ML-r²SCAN+rVV10 gives amorphous In59Ga24Zn17 oxide (remark: a learned potential made the glass) a density of 6.35 g/cm^3.
ML-r²SCAN+rVV10 gives 1L-SnS in contact with TiTe2 an unrelaxed W_sep of 0.33 J m⁻².
ML-r2SCAN predicts that O and Sn on each other's sites in Sc2Sn2O7 (Pmmn) (charge: 0) has an energy cost of swapping two nearby atoms of 7.58 eV.
ML-r²SCAN+rVV10 with HSE06 band edges gives lithium niobate-type LiNbO3(11−20) covered by AgMg(110) a φBn of 0.55 eV.